# Predictions of a model fitted to DFT for known or invented materials

ML-r2SCAN run on Mn2Cr7Ga2Si19 (P-62m) finished: resistivity at 300 K = 83 μΩ cm
ML-r2SCAN+rVV10 run on Ni (100)/1L PtSe2 junction finished: unrelaxed work of separation = 1.8 J/m²
ML-r2SCAN run on tetragonal Y5AlTe4 (No. 87) finished: resistivity at 300 K = 32 μΩ cm
ML-r2SCAN with hybrid band edges run on amorphous Si0.8Sc0.2O1.63N0.18 on InP (remark: a learned potential made the glass; this method failed a lab check) finished: electron barrier = 3.9 eV
ML-r2SCAN+rVV10 with HSE06 band edges run on Ir (111)/AlN (10−10) stack finished: electron barrier = 3.5 eV
ML-r2SCAN+rVV10 run on half-Heusler LiZnP (110) with a rock-salt KF (100) overlayer (remark: this method failed a lab check) finished: work of separation = 0.5 J/m²
ML-r2SCAN+U run on triclinic Li2Mg3Ga6Mo3WO22 (No. 1) finished: shear modulus = 76 GPa
ML-r2SCAN run on NiPd3Cu12 (P4/mmm) finished: bulk modulus = 173 GPa
ML-r2SCAN run on Y5Al3Zn3Ir2 (C2/m) finished: estimated band gap = 0.0 eV
ML-r2SCAN run on tetragonal TbFe2Ge2 (No. 139) (remark: without LO-TO splitting) finished: highest zone-center phonon = 277 cm-1
ML-r2SCAN run on fcc copper, dilute Si dopant finished: heat of solution from its element = -0.2 eV
ML-r2SCAN run on tetragonal Pr2Mg3CuGePb2S9 (No. 99) (remark: without LO-TO splitting) finished: highest zone-center phonon = 350 cm-1
ML-r2SCAN+rVV10 run on amorphous Si22In11S61Se6 (remark: a learned potential made the glass) finished: density = 2.7 g/cm³
ML-r2SCAN+rVV10 with HSE06 band edges run on Co (0001)/LaGaO3 (100) stack finished: electron barrier = 2.0 eV
ML-r2SCAN with HSE06 band edges run on tetragonal CaAu2O4 (No. 88), H interstitial (remark: further charges may be stable) finished: transition level above valence band (+1/0) = 2.4 eV
ML-r2SCAN with HSE06's shift run on amorphous silicon yttrium oxynitride (Y/(Si+Y) = 0.22, N/(N+O) = 0.39) (remark: a learned potential made the glass; this method failed a lab check) finished: estimated Tauc gap = 4.9 eV
ML-r2SCAN run on trigonal Rh5Ni(11-20) slab (No. 164) finished: work function = 4.9 eV
ML-r2SCAN+rVV10 run on orthorhombic Sb4OsRuO14 (No. 25) finished: formation energy = -1.4 eV/atom
ML-r2SCAN+rVV10 run on Co(0001) on Mo2N(100) (anti-anatase structure) (remark: this method failed a lab check) finished: work of separation = 3.7 J/m²
ML-r2SCAN run on amorphous Si60Mg20B20 oxynitride with 22% N (remark: a learned potential made the glass) finished: static dielectric constant = 5.8
ML-r2SCAN run on EuGe2 (Cmmm), (201) surface finished: work function = 3.8 eV
ML-r2SCAN+rVV10 run on Tl2ZrSnTe4 (P2/m) finished: estimated band gap = 0.0 eV
ML-r2SCAN run on rhombohedral SrGd4C4Se4 (No. 166) finished: estimated band gap = 0.0 eV
ML-r2SCAN+rVV10 run on rhombohedral Te4O9 (No. 148) finished: mean lattice thermal conductivity with one isotope of each element at 300 K by the Boltzmann equation in r2SCAN = 3 W/(m K)